formula, space group, case, functional, remark, result
monoclinic AcMnN2, C2, -, ML-r2SCAN, -, electron band mass 1.31 m_0
tetragonal Na(NH3)BH4, P4/m, -, ML-r2SCAN+rVV10, -, hole effective mass 4.6 m_0
junction between AlP0.25As0.75 and Zn0.4375Hg0.5625S (substrate: ZnSe(110)), -, -, ML-HSE06 with spin–orbit coupling, this method failed a lab check, Ec(Hg0.5625Zn0.4375S) - Ec(AlAs0.75P0.25) -0.99 eV
SrSn0.5Ti0.5O3/KTaO3 on SrHf0.5Ti0.5O3(001), -, -, an ML model of a dielectric-dependent hybrid with spin–orbit coupling, this method failed a lab check, Ec(KTaO3) - Ec(SrSn0.5Ti0.5O3) -1.19 eV
monoclinic Bi2IrO5, Cm, -, ML-r2SCAN, without LO-TO splitting, ω_max(Γ) 664 1/cm
ZnTaO3F, P-1, -, ML-r2SCAN, -, hole effective mass 4.0 m_0
cubic double perovskite Ba2CaMoO6, -, "(110) facet, from the bulk band edges", ML-HSE06, -, E_vac − E_VBM 6.41 eV
1T-TaSe2 contact to MoSe2 monolayer, -, -, ML-r2SCAN+rVV10, -, ideal work of separation (unrelaxed) 0.30 J m⁻²
double-layer CdMn2O2I2, -, -, ML-r2SCAN+rVV10, this method failed a lab check, W_sep 0.251 J m⁻²
orthorhombic SrZn5O2, Immm, (110) facet, ML-r2SCAN, -, work function Φ 3.25 eV
monoclinic Ge2O(BO3)2, C2, -, ML-r2SCAN, -, K0 25.7 GPa
orthorhombic Ac2HfTi2N6, Cmm2, -, ML-r2SCAN, -, estimated E_gap 0.72 eV
PtP, F-43m, -, ML-HSE06+D3, without LO-TO splitting, ω_max(Γ) 417 1/cm
monoclinic KMgZnCl5, C2/c, -, ML-HSE06, -, estimated E_gap 5.99 eV
CuGa3As2Te2, P-4m2, Cu vacancy, ML-HSE06, further charges may be stable, ε(0/−) − Ev 0.04 eV
hexagonal Sr6Cr10N13, P-6m2, -, ML-r2SCAN, -, estimated E_gap 0.00 eV
junction between In0.0625Ga0.9375P0.6875Sb0.3125 and AlP (substrate: In0.25Al0.75P(110)), -, -, ML-HSE06 with spin–orbit coupling, this method failed a lab check, Ev(In0.0625Ga0.9375P0.6875Sb0.3125) - Ev(AlP) 1.34 eV
hexagonal Ba7Zr(BO3)6, P63/mmc, -, ML-r2SCAN, -, electronic dielectric constant 3.13
Td-MoTe2 contact to GeS monolayer, -, -, ML-r2SCAN+rVV10, -, ideal work of separation (unrelaxed) 0.31 J m⁻²
V(110) bonded to CaTiO3(100), -, -, ML-r2SCAN+rVV10 with HSE06 band edges, -, ΦBn -0.01 eV
cubic Co2MnSi(111)/InSe(0001) [P63/mmc] stack, -, -, ML-r2SCAN+rVV10, this method failed a lab check, ideal work of separation 1.51 J m⁻²
a-SiO2/a-HfO2 (oxide layer: 75% Cr + 25% Sr), -, -, ML-r2SCAN, a learned potential made the glass; this method failed a lab check; the HfO2 is largely crystalline, change in threshold voltage -0.570 V
monoclinic Mg8PdZn3, P2, (001) facet, ML-r2SCAN, -, surface energy 0.88 J m⁻²
orthorhombic Ti3Ag2Ge3, Pmmn, -, ML-r2SCAN, -, estimated E_gap 0.00 eV